# Approximate values from a learned model for real and hypothetical materials (not calculations)

CoAl(110)/W2C(101) interface by ML-r²SCAN+rVV10 (remark: this method failed a lab check) → work of separation 3.79 J/m²
monolayer PtSe2 on PdTe2 by ML-r²SCAN+rVV10 → unrelaxed work of separation 0.31 J/m²
Mn2Pt3Al intermetallic [Cmmm, #65] by ML-r2SCAN → estimated band gap 0.00 eV
Zn3SiO5 [P4/nmm, #129], (1 0 1) face by ML-r²SCAN+rVV10 → ionization potential 6.57 eV
barium arsenide (Ba3As2) [R-3c, #167] by ML-HSE06 → estimated band gap 1.12 eV
potassium silver mercury chloride KAgHgCl4 [P2_1/m, #11] by ML-r²SCAN+rVV10 → formation energy -1.16 eV per atom
Ba3(PSe4)(PO4) [P-1, #2] by ML-DD-r²SCANH with spin-orbit coupling → estimated band gap 3.27 eV
amorphous SnO0.86N0.76 by ML-r2SCAN (remark: a learned potential made the glass) → static dielectric constant 21.7
Pb2CoWO6 [C2/m], (100) surface, from the bulk band edges by ML-HSE06 → ionization potential 5.74 eV
Ba0.5Pb0.5HfO3/Y0.5Bi0.5ScO3 on LaInO3(001) by an ML model of a dielectric-dependent hybrid + SOC (remark: this method failed a lab check) → hole barrier from the first layer into the second -0.30 eV
Rh2NiIr2AgAl2 [P-4m2, #115] by ML-r2SCAN → plasma frequency 4.22 eV
Hf5Te4 [I4/m] by ML-r²SCAN, quasi-harmonic to first order → mean linear thermal expansion at 300 K by r2SCAN 10.9 10⁻⁶/K
interface between Ni2Ge and ZnO(10-10) by ML-r²SCAN with HSE06 band edges (remark: this method failed a lab check) → electron barrier 0.06 eV
SiO2/HfO2 (amorphous, dipole layer: Bi oxide, cation dose: 10.9×10¹⁴/cm²) by ML-r2SCAN (remark: a learned potential made the glass; this method failed a lab check; the HfO2 is largely crystalline) → threshold shift -0.719 V
interface between Ni5Ga3 and InAs(100) by ML-r²SCAN with HSE06 band edges (remark: this method failed a lab check) → electron barrier -0.32 eV
amorphous Se65As23Sb12 by ML-r²SCAN+D3 (remark: a learned potential made the glass) → formation energy -0.05 eV/atom